Rough figures, taken from calculations and perturbed at random.

Checked the approximate HSE06 energy relative to the main interface site (as an interstitial, in the interior of Si) for the H interstitial at the interface between the Si layer and the underlying Si<sub>0.75</sub>Ge<sub>0.25</sub>(001) (1.66×10¹⁴ per cm²) (remark: the alloy is an ordered stand-in) and got about 0.0 eV.
If you need the binding energy (positive if they attract) (C_N(-1) + Mn_Ga(+1) → C_N–Mn_Ga(0)) for C on N's site next to Mn on Ga's site in wurtzite GaN (P63mc), approximate r²SCAN gives 1.0 eV.
Next is the LaScO<sub>3</sub>/PbZrO<sub>3</sub> heterojunction, (001) orientation, at the in-plane lattice constant of BaSnO<sub>3</sub> (remark: this method failed a lab check: barrier for electrons), where approximate dielectric-dependent hybrid + SOC puts the electron barrier from the first layer into the second at about -1.83 eV.
The approximate HSE06 + SOC functional places the hole barrier from the first layer into the second for the In<sub>0.375</sub>Al<sub>0.0625</sub>Ga<sub>0.5625</sub>P/InAlP (37.5% In) heterojunction, (001) orientation, at the in-plane lattice constant of GaAs<sub>0.8125</sub>P<sub>0.1875</sub> at about 0.0 eV.
For the work of separation for P63/mmc ZrNi3(0001) on P63/mmc Pt2B(0001), the approximate r2SCAN+rVV10 value is about 4.6 J/m².
Based on approximate r²SCAN, the transition level above valence band (-1/-2) for Si on In's site next to a vacancy of In in zinc-blende InP (F-43m) (remark: Si_In–v_In can rearrange into a lower defect) is estimated at about 0.1 eV.
Estimated hole barrier for hexagonal Sm(0001) on top of SiO<sub>2</sub>(100) (I-42d) (remark: this method failed a lab check: a barrier's change between two metals on one substrate; 4f levels left out) (approximate r2SCAN+rVV10 with HSE06 band edges): about 5.97 eV.
Within the approximate r²SCAN approximation, the binding energy (positive if they attract) (Sb_Si(+1) + v_Ge(-1) → Sb_Si–v_Ge(0)) for the vacancy–Sb complex (VGe–SbSi) in zinc blende SiGe (F-43m, an ordered alloy) (remark: Sb_Si–v_Ge(0) can rearrange into a lower defect; Sb_Si–v_Ge can rearrange into a lower defect; v_Ge(-1) can rearrange into a lower defect) takes the value 1.4 eV.
[approximate r²SCAN] The segregation energy (from the interior of Si0.5Ge0.5) for Al in place of Ge or Si at the interface of Si0.5Ge0.5 on Si(001) (0.84×10¹⁴ per cm²) (remark: the alloy is an ordered stand-in) is 0.1 eV.
Applied to Re solute in Cu at 650 K, approximate r²SCAN gives the segregation energy at the deepest site as about -0.69 eV.
Here the migration barrier (within the (0 0 1) plane) for migration of the Mn<sub>Ta</sub>–Va<sub>Ta</sub> pair in WC-type TaN is given by approximate r²SCAN as 3.23 eV.
Checked the approximate r²SCAN migration barrier (within the (0 0 1) plane) for migration of the Al<sub>Ti</sub>–Va<sub>Ti</sub> pair in hcp Ti and got about 1.16 eV.
Applied to Zn_Al, Zn_Ga or Zn_In at the In<sub>0.5</sub>Al<sub>0.5</sub>As/In<sub>0.5</sub>Ga<sub>0.5</sub>As(001) interface (0.72×10¹⁴ per cm²), approximate r²SCAN gives the segregation energy (from the interior of In0.5Ga0.5As) as about 0.0 eV.
The migration barrier (in all three dimensions) that approximate HSE06 assigns to diffusion of interstitial As in zinc blende CdTe (singly positive) is 1.3 eV.
What does approximate HSE06 give for the segregation energy (from the interior of In0.5Ga0.5As) of interstitial H at the In<sub>0.5</sub>Al<sub>0.5</sub>As/In<sub>0.5</sub>Ga<sub>0.5</sub>As(001) interface (1.44×10¹⁴ per cm²)? 0.02 eV.
